Predictions of a model fitted to DFT:

formula, space group, functional, electron band mass [m_e]
BaGe7N10, R-3m, ML-r²SCAN, 0.28
Cs₈TaMo₃O₁₆, Pmmm, ML-r2SCAN+U, 14.7
NaTlBr₃Cl, I4̄m2, ML-r2SCAN+rVV10, 0.47
TiPdSn, P4̄m2, ML-r²SCAN, 1.02